Machine-learning estimates, not calculations

P63/mmc PdTe(0001) on R-3m RbSmSe2(0001) was studied in ML-predicted r2SCAN+rVV10 (remark: this method failed a lab check: work of separation), where its work of separation per unit area equals 0.5 J/m².
Ta3N5 (001) [Cmcm] covered by Hf5Te4 (100) [I4/m] was studied in ML-predicted r2SCAN+rVV10 (remark: this method failed a lab check: work of separation), where its work of separation per unit area equals 1.4 J/m².
Within ML-predicted r2SCAN+rVV10, CaMoO4 (001) [I4_1/a] covered by HfZrO4 (001) [P-1] [baddeleyite (001)] is found to have a work of separation per unit area of 2.3 J/m².
Pd13Te3 (111) [Fd-3m] covered by Mo (111) [Im-3m] was studied in ML-predicted r2SCAN+rVV10, where its work of separation per unit area equals 4.8 J/m².
Within ML-predicted r2SCAN+rVV10, Pm-3m Ti3AlC(100) on P6/mmm YGa2(11-20) is found to have a work of separation per unit area of 2.9 J/m².
Within ML-predicted r2SCAN+rVV10, C2/m Y2Si2O7(110) on P63mc AlN(11-20) is found to have a work of separation per unit area of 1.8 J/m².
Within ML-predicted r2SCAN+rVV10, Nb5Se4 (110) [I4/m] covered by MgCu2 (100) [Fd-3m] is found to have a work of separation per unit area of 1.4 J/m².
Within ML-predicted r2SCAN+rVV10, FePd (001) [P4/mmm] covered by SrNbO3 (010) [Pnma] is found to have a work of separation per unit area of 3.3 J/m².
Within ML-predicted r2SCAN+rVV10, Ag3Sn (021) [Pmmn] covered by WB (001) [I4_1/amd] is found to have a work of separation per unit area of 2 J/m².
TiSi (110) [Pnma] covered by TaAs (001) [I4_1md] was studied in ML-predicted r2SCAN+rVV10, where its work of separation per unit area equals 3.3 J/m².
Within ML-predicted r2SCAN+rVV10, P63/mmc Os(0001) on Pnma NdBO3(011) (remark: this method failed a lab check: work of separation) is found to have a work of separation per unit area of 1.1 J/m².
Within ML-predicted r2SCAN+rVV10, P-3m1 ZrTe2(0001) on I41/a SrZnF4(112) (remark: this method failed a lab check: work of separation) is found to have a work of separation per unit area of 0.3 J/m².
Within ML-predicted r2SCAN+rVV10, MgAu (110) [Pm-3m] covered by Pd2Si (11-21) [P-62m] is found to have a work of separation per unit area of 2.4 J/m².
CuZn(110) on Ti2N(101) (anti-rutile structure) was studied in ML-predicted r2SCAN+rVV10 (remark: this method has passed no lab check, and failed one on pairs that react), where its interface separation energy equals 2.7 J/m².
Within ML-predicted r2SCAN+rVV10, Tb (10-10) [P6_3/mmc] covered by Ti2AlN (0001) [P6_3/mmc] is found to have a work of separation per unit area of 2.8 J/m².
Pm-3n Nb3Te(100) on C2221 Y3TaO7(010) was studied in ML-predicted r2SCAN+rVV10 (remark: this method failed a lab check: work of separation), where its work of separation per unit area equals 1.5 J/m².
P6422 TaSi2(10-11) on Fm-3m LaMg3(111) was studied in ML-predicted r2SCAN+rVV10, where its work of separation per unit area equals 2.8 J/m².
Within ML-predicted r2SCAN+rVV10, NiSi (001) [Pnma] covered by B13C2 (01-12) [R-3m] is found to have a work of separation per unit area of 3.9 J/m².
Within ML-predicted r2SCAN+rVV10, ScPtSb (100) [F-43m] covered by InSb (110) [F-43m] is found to have a work of separation per unit area of 1.1 J/m².
YZn (110) [Pm-3m] covered by Ho (10-11) [P6_3/mmc] was studied in ML-predicted r2SCAN+rVV10, where its work of separation per unit area equals 2.2 J/m².
the Al2O3 (0001) (corundum type)–Pd (111) interface was studied in ML-predicted r2SCAN+rVV10 (remark: this method failed a lab check: a work of adhesion's change between two substrates), where its interface separation energy equals 1.3 J/m².
I4/m Nb5Se4(100) on Fm-3m HfN(100) was studied in ML-predicted r2SCAN+rVV10, where its work of separation per unit area equals 0.9 J/m².
Within ML-predicted r2SCAN+rVV10, Immm Nb3B4(001) on P6/mmm SrAg5(10-10) is found to have a work of separation per unit area of 2.6 J/m².
Ti2AlC (0001) [P6_3/mmc] covered by NiB (110) [Cmcm] was studied in ML-predicted r2SCAN+rVV10, where its work of separation per unit area equals 4.9 J/m².
Fm-3m Al(111) on Pm-3m YZn(110) was studied in ML-predicted r2SCAN+rVV10, where its work of separation per unit area equals 2.3 J/m².
Within ML-predicted r2SCAN+rVV10, SrSb2O6 (11-20) [P-31m] covered by Re (10-10) [P6_3/mmc] (remark: this method failed a lab check: work of separation) is found to have a work of separation per unit area of 3 J/m².
Within ML-predicted r2SCAN+rVV10, P6322 Ni3N(11-21) on P-6m2 NbN(10-10) is found to have a work of separation per unit area of 2.5 J/m².
Within ML-predicted r2SCAN+rVV10, Pt(111) on TiO2(110) (brookite structure) (remark: this method failed a lab check: a work of adhesion's change between two substrates) is found to have an interface separation energy of 0.9 J/m².
the BaO-terminated cubic perovskite-type BaZrO3 (001)–RuAl (110) interface was studied in ML-predicted r2SCAN+rVV10 (remark: this method failed a lab check: a work of adhesion's change between two substrates), where its interface separation energy equals 1 J/m².
Within ML-predicted r2SCAN+rVV10, Fm-3m Li2O(111) on P-3m1 ZrS2(0001) is found to have a work of separation per unit area of 0.4 J/m².
TmTl (110) [Pm-3m] covered by BaNbO3 (100) [Pm-3m] was studied in ML-predicted r2SCAN+rVV10, where its work of separation per unit area equals 1.9 J/m².
Within ML-predicted r2SCAN+rVV10, P-421c Pd4S(100) on F-43m ZnSe(110) (remark: this method failed a lab check: work of separation) is found to have a work of separation per unit area of 1.5 J/m².